{"formula": "orthorhombic KO (110) grown on fluorite CaF2 (110)", "xc": "ML-r2SCAN+rVV10 with HSE06 band edges", "band offset VBM(KO) − VBM(CaF2) [eV]": 4.52}
{"formula": "cubic SrTiO3 (110) grown on cubic ScN (100)", "xc": "ML-r2SCAN+rVV10 with HSE06 band edges", "band offset VBM(SrTiO3) − VBM(ScN) [eV]": -2.67}
{"formula": "cubic Bi4Si3O12 (110) grown on rhombohedral BaTiO3 (11-20), fit 2", "xc": "ML-r2SCAN+rVV10 with HSE06 band edges", "band offset VBM(Bi4Si3O12) − VBM(BaTiO3) [eV]": 0.01}
{"formula": "tetragonal ZnSnP2 (110) grown on 1:2 ordered perovskite Ba3MgNb2O9 (01-11)", "xc": "ML-r2SCAN+rVV10 with HSE06 band edges", "band offset VBM(ZnSnP2) − VBM(Ba3MgNb2O9) [eV]": 2.52}
{"formula": "cubic CdS (110) grown on monoclinic Ga2O3 (100)", "xc": "ML-r2SCAN+rVV10 with HSE06 band edges", "band offset VBM(CdS) − VBM(Ga2O3) [eV]": 1.62}
{"formula": "fluorite-type HgF2 (110) grown on rhombohedral BaTiO3 (11-20)", "xc": "ML-r2SCAN+rVV10 with HSE06 band edges", "band offset VBM(HgF2) − VBM(BaTiO3) [eV]": -1.64}
{"formula": "F-43m ZnS(110) on P42/mnm MgSb2O6(101)", "xc": "ML-r2SCAN+rVV10 with HSE06 band edges", "band offset VBM(ZnS) − VBM(MgSb2O6) [eV]": 1.83}
{"formula": "rhombohedral Bi2Te2S (0001) grown on RbInTe2 (110) (I4/mcm), fit 2", "xc": "ML-r2SCAN+rVV10 with HSE06 band edges", "band offset VBM(Bi2Te2S) − VBM(RbInTe2) [eV]": -0.84}
{"formula": "Fm-3m SrTe(100) on I-42d AgInS2(110)", "xc": "ML-r2SCAN+rVV10 with HSE06 band edges", "band offset VBM(SrTe) − VBM(AgInS2) [eV]": 0.41}
{"formula": "cubic OsSi (100) grown on antifluorite Li2O (111)", "xc": "ML-r2SCAN+rVV10 with HSE06 band edges", "band offset VBM(OsSi) − VBM(Li2O) [eV]": 3.05}
{"formula": "tetragonal HfO2 (001) grown on orthorhombic RuSb2 (110)", "xc": "ML-r2SCAN+rVV10 with HSE06 band edges", "band offset VBM(HfO2) − VBM(RuSb2) [eV]": -3.88}
{"formula": "X1-La2SiO5 (100) grown on rhombohedral AlF3 (01-12)", "xc": "ML-r2SCAN+rVV10 with HSE06 band edges", "band offset VBM(La2SiO5) − VBM(AlF3) [eV]": 5.67}
{"formula": "rhombohedral KYS2 (10-14) grown on α-SeO2 (100)", "xc": "ML-r2SCAN+rVV10 with HSE06 band edges", "band offset VBM(KYS2) − VBM(SeO2) [eV]": 3.04}
{"formula": "tetragonal Cu2HgSiTe4 (001) grown on hexagonal MoSe2 (0001), fit 2", "xc": "ML-r2SCAN+rVV10 with HSE06 band edges", "band offset VBM(Cu2HgSiTe4) − VBM(MoSe2) [eV]": 0.76}
{"formula": "PbFCl-type BaHCl (001) grown on orthorhombic Ag5SbS4 (010)", "xc": "ML-r2SCAN+rVV10 with HSE06 band edges", "band offset VBM(BaHCl) − VBM(Ag5SbS4) [eV]": -0.35}
{"formula": "cubic Xe (110) grown on tetragonal Sr4P2O (101), fit 2", "xc": "ML-r2SCAN+rVV10 with HSE06 band edges", "band offset VBM(Xe) − VBM(Sr4P2O) [eV]": -5.10}